Estimated by a model fitted to DFT

tetragonal SnO(001)/cubic TiPtGe(100) interface by surrogate r2SCAN+rVV10 → ideal work of separation 1.19 J/m^2
Sn(100)/YVO4(110) by surrogate r2SCAN+rVV10 (remark: this method failed a lab check: a work of adhesion's change between two substrates) → ideal work of separation 0.44 J/m^2
inverse perovskite Ti3InN(111)/cubic FeNi3(111) interface by surrogate r2SCAN+rVV10 → ideal work of separation 4.58 J/m^2
AgMg(110)/Sr-terminated SrHfO3(101) by surrogate r2SCAN+rVV10 (remark: this method failed a lab check: a work of adhesion's change between two substrates) → ideal work of separation 0.74 J/m^2
orthorhombic VB(111)/orthorhombic CrB(010) interface by surrogate r2SCAN+rVV10 → ideal work of separation 5.38 J/m^2
B1 TbTe(100)/cubic CdSe(100) interface by surrogate r2SCAN+rVV10 (remark: this method failed a lab check: work of separation) → ideal work of separation 0.94 J/m^2
hexagonal LaZn5(11-21)/cubic TiC(100) interface by surrogate r2SCAN+rVV10 → ideal work of separation 2.15 J/m^2
hexagonal Pm(0001)/body-centered cubic Ta(110) interface by surrogate r2SCAN+rVV10 → ideal work of separation 3.08 J/m^2
cubic NaBr(100)/cubic Ba2MgWO6(110) interface by surrogate r2SCAN+rVV10 → ideal work of separation 0.49 J/m^2
orthorhombic Sr3Sn2O7(100)/sulvanite-type Cu3TaTe4(110) interface by surrogate r2SCAN+rVV10 → ideal work of separation 0.66 J/m^2
NiAl(110)/OsB2(210) by surrogate r2SCAN+rVV10 (remark: this method has passed no lab check, and failed one on pairs that react) → ideal work of separation 3.18 J/m^2
B2 TbZn(110)/rhombohedral InF3(0001) interface by surrogate r2SCAN+rVV10 (remark: this method failed a lab check: work of separation) → ideal work of separation 2.74 J/m^2